Estimates, from a fitted model

Columns: ML-estimated E_g [electronvolts]; ML-estimated total thermal conductivity [W/mK]; ML-estimated nanoindentation hardness [GPa]; ML-estimated shear modulus [gigapascals]
AgC2O2F3, 4.22 1.04 1.35 7.7
Y2MgS4, 3.31 3.39 3.24 24
Zn5Co3O9F, 2.26 3.84 7.2 62
RbBaSiO3F (P-6m2), 6.62 1.30 4.06 27
Fe2AlLaO6, 2.19 4.91 10.1 80
LiSiO6, 5.23 3.88 3.27 27
KCl0.8F0.2, 8.38 3.52 0.136 10
Ga3N4 (Fd-3m), 2.84 22.9 19.1 120
BiOBr0.7I0.3, 1.98 0.87 1.37 22
In0.85Ga0.15P0.9Sb0.1, 1.25 7.6 4.70 33
Mg0.3Cd0.7Se (F-43m), 2.42 3.25 1.07 16
AgIn0.2Er0.8Se2, 1.60 0.54 1.51 23
Ga3Te2.4Se0.6, 1.54 4.79 0.91 17
BaCsCO3F (P-6m2), 6.14 1.08 2.21 18
Cs2Ba2.82Co0.18P4O14, 4.12 1.41 3.62 21
GaSr4Sb2, 0.69 0.99 2.15 22